Task: estimate the ML-r2SCAN result for La2CuPtO6 (P-1).
Answer: r2SCAN band gap without spin-orbit coupling 0.8 eV